Surrogate-model predictions for possibly hypothetical materials.

When Ba4As2Te in Fd-3m, No. 227 is calculated with ML-r²SCAN+rVV10, the shear modulus G is 4.54 GPa.
We ran ML-r²SCAN+rVV10 on a NbC (100) contact to 1L-PtTe2 and found that its unrelaxed work of separation W_sep is 0.88 J/m2.
When the (112) surface plane of Ba2O5W in I4/mcm, No. 140 is calculated with ML-r2SCAN, the ionization energy is 4.20 eV.
When the (01-12) surface of Mg2InBi2 in P-3m1 is calculated with ML-r2SCAN, the WF is 4.07 eV.
When a Sc5Sn3 contact to InGaAs2 (001) is calculated with ML-r²SCAN with HSE06 band edges (remark: this method failed a lab check), the n-type SBH is -0.26 eV.
When amorphous Ge23As12S65 is calculated with ML-r²SCAN+D3 (remark: a learned potential made the glass), the predicted Eg excluding tail states is 2.36 eV.
We ran ML-r²SCAN+D3 on amorphous germanium-arsenic-tellurium-selenium (22 at.% Ge, 35 at.% As, 35 at.% Te and 8 at.% Se) (remark: a learned potential made the glass) and found that its form. energy is 0.07 eV atom⁻¹.
We ran ML-r2SCAN on NiCu2Te3 in Cc, No. 9 and found that its E_form is -0.08 eV atom⁻¹.
When an In0.4375Al0.4375Ga0.125As/InAlAs (In fraction 0.875) heterostructure, coherently strained to (001)-oriented GaSb is calculated with ML-HSE06 with spin–orbit coupling (remark: this method failed a lab check), the conduction band offset of In0.875Al0.125As with respect to In0.4375Al0.4375Ga0.125As is -0.37 eV.
When amorphous germanium-tellurium-selenium (28 at.% Ge, 50 at.% Te and 22 at.% Se) is calculated with ML-r²SCAN+rVV10 (remark: a learned potential made the glass), the energy of formation from the elements is -0.02 eV atom⁻¹.
We ran ML-r²SCAN+rVV10 on Ba3Cr2Ge2Se4 in P2/m and found that its E_form is -1.37 eV atom⁻¹.
We ran ML-r²SCAN+rVV10 on the (01-13) surface plane of Ga2Mg2Se5 in P-3m1, No. 164 and found that its ionization energy is 5.48 eV.
When migration of the Zn interstitial in ordered Zn0.75Hg0.25S in I-42m, No. 121 (ion charge: 2, path: the easiest) is calculated with ML-r²SCAN on a learned potential's paths, the barrier height for migration is 0.77 eV.
When Na3Li3Lu2O6 in P212121 is calculated with ML-HSE06, the high-frequency relative permittivity is 3.07.
We ran ML-r²SCAN with hybrid band edges on amorphous Ca2Er2O5 on 4H-SiC (remark: a learned potential made the glass; this method failed a lab check; 4f levels left out) and found that its conduction band offset of Ca2Er2O5 with respect to 4H-SiC is -0.39 eV.
When zirconium-nickel metallic glass (55 at.% Zr and 45 at.% Ni) is calculated with ML-r2SCAN (remark: a learned potential made the glass), the mass density is 7.41 g/cm³.